Machine-learning estimates, not calculations

Formula  Symmetry  System  Functional  Remark  Result
HfO2  Pca21  Sn_Hf substitution paired with a tantalum atom occupying a hafnium site  estimated HSE06  shallow levels aren't counted  -1/-2 charge-state transition energy above the VBM 4.96 eV
3C-SiC  -  Ag_Si-N_C complex  surrogate HSE06  shallow levels aren't counted  ε(0/-1) above the valence band maximum 0.94 eV